## a-W0.59Si0.41O2.59
ML-r²SCAN+rVV10 results
remark: a learned potential made the glass
formation energy E_f: -2.46 eV per atom

## a-Ag17As21Se62
ML-r²SCAN+rVV10 results
remark: a learned potential made the glass
formation energy E_f: 0.00 eV per atom

## a-C–H (88 at.% C and 12 at.% H, 3.084 g/cc)
ML-r²SCAN+rVV10 results
remark: a learned potential made the glass
formation energy E_f: 0.54 eV per atom

## a-As32Se37Si31
ML-r²SCAN+rVV10 results
remark: a learned potential made the glass
formation energy E_f: -0.15 eV per atom

## a-B19N57Ni24
ML-r²SCAN results
remark: a learned potential made the glass
formation energy E_f: -0.23 eV per atom

## amorphous Mg46N47O7 at 2.488 g/cm³
ML-r²SCAN+rVV10 results
remark: a learned potential made the glass
formation energy E_f: -1.20 eV per atom

## amorphous B63Si25Y12 oxide
ML-r²SCAN+rVV10 results
remark: a learned potential made the glass
formation energy E_f: -2.81 eV per atom

## a-Ti0.4Zr0.27Y0.17Hf0.16O1.915
ML-r²SCAN+rVV10 results
remark: a learned potential made the glass
formation energy E_f: -3.59 eV per atom

## a-Lu0.65Al0.35O1.5
ML-r²SCAN+rVV10 results
remark: a learned potential made the glass
formation energy E_f: -3.57 eV per atom

## amorphous C76B17H7 at 3.063 g/cm³
ML-r²SCAN+rVV10 results
remark: a learned potential made the glass
formation energy E_f: 0.54 eV per atom

## amorphous Fe79B15Pb6
ML-r²SCAN results
remark: a learned potential made the glass
formation energy E_f: 0.12 eV per atom

## a-Zr0.64Ta0.19Si0.17O2.095
ML-r²SCAN+rVV10 results
remark: a learned potential made the glass
formation energy E_f: -3.40 eV per atom

## a-Sb22Se78
ML-r²SCAN+rVV10 results
remark: a learned potential made the glass
formation energy E_f: -0.04 eV per atom

## a-B0.55Mg0.39Si0.06O1.335
ML-r²SCAN+rVV10 results
remark: a learned potential made the glass
formation energy E_f: -2.74 eV per atom

## a-Si16Ta50Te34
ML-r²SCAN+rVV10 results
remark: a learned potential made the glass
formation energy E_f: -0.20 eV per atom

## a-Si0.74Al0.26OxNy (N/(N+O) = 0.13)
ML-r²SCAN+rVV10 results
remark: a learned potential made the glass
formation energy E_f: -2.71 eV per atom

## a-Al0.5Hf0.28Lu0.22O1.64
ML-r²SCAN+rVV10 results
remark: a learned potential made the glass
formation energy E_f: -3.51 eV per atom

## a-N17Zr83
ML-r²SCAN results
remark: a learned potential made the glass
formation energy E_f: -0.50 eV per atom

## amorphous Si53Co24La23 oxide
ML-r²SCAN+rVV10 results
remark: a learned potential made the glass
formation energy E_f: -2.97 eV per atom

## a-La0.7Si0.12Zr0.09Hf0.09O1.65
ML-r²SCAN+rVV10 results
remark: a learned potential made the glass
formation energy E_f: -3.66 eV per atom

## amorphous Si71Zr22H7 oxide
ML-r²SCAN+rVV10 results
remark: a learned potential made the glass
formation energy E_f: -3.05 eV per atom

## a-Al0.8B0.11Ti0.09OxNy (N/(N+O) = 0.5)
ML-r²SCAN+rVV10 results
remark: a learned potential made the glass
formation energy E_f: -2.19 eV per atom

## a-Bi0.74Ga0.16Pb0.1O1.45
ML-r²SCAN+rVV10 results
remark: a learned potential made the glass
formation energy E_f: -1.36 eV per atom

## a-Si0.76B0.13Sc0.11OxNy (N/(N+O) = 0.37)
ML-r²SCAN+rVV10 results
remark: a learned potential made the glass
formation energy E_f: -2.22 eV per atom

## amorphous Si85B15 at 2.463 g/cm³
ML-r²SCAN+rVV10 results
remark: a learned potential made the glass
formation energy E_f: 0.31 eV per atom

## amorphous C91Mn4N5 at 3.338 g/cm³
ML-r²SCAN+rVV10 results
remark: a learned potential made the glass
formation energy E_f: 0.55 eV per atom

## a-Ge8Se66Te26
ML-r²SCAN+rVV10 results
remark: a learned potential made the glass
formation energy E_f: 0.03 eV per atom

## a-Zr0.56B0.44OxNy (N/(N+O) = 0.34)
ML-r²SCAN+rVV10 results
remark: a learned potential made the glass
formation energy E_f: -2.52 eV per atom

## a-Hf0.75Ta0.17Si0.08O2.085
ML-r²SCAN+rVV10 results
remark: a learned potential made the glass
formation energy E_f: -3.54 eV per atom

## amorphous C70Nb17Co13
ML-r²SCAN results
remark: a learned potential made the glass
formation energy E_f: 0.27 eV per atom

## a-Ge28Sb24Se33Te15
ML-r²SCAN+rVV10 results
remark: a learned potential made the glass
formation energy E_f: -0.05 eV per atom

## a-B17N16P67
ML-r²SCAN results
remark: a learned potential made the glass
formation energy E_f: -0.26 eV per atom